Surrogate-model predictions

Within surrogate r2SCAN+rVV10, the interface between Os(0001) and cubic perovskite-type KMgF3(110) (remark: this method failed a lab check: a work of adhesion's change between two substrates) is found to have an interfacial work of separation of 0.56 J m⁻². Within surrogate r2SCAN+rVV10, cubic PdAs2(111) grown on cubic MgCu2(111) is found to have an interfacial work of separation of 2.64 J m⁻². orthorhombic TaIrTe4(001) grown on orthorhombic BiCuS2(001) was studied in surrogate r2SCAN+rVV10 (remark: this method failed a lab check: work of separation), where its interfacial work of separation equals 0.44 J m⁻². P-4m2 Ga2AsP(001) [zincblende (100)] on I-42m Cu2CdGeSe4(001) was studied in surrogate r2SCAN+rVV10, where its interfacial work of separation equals 1.56 J m⁻².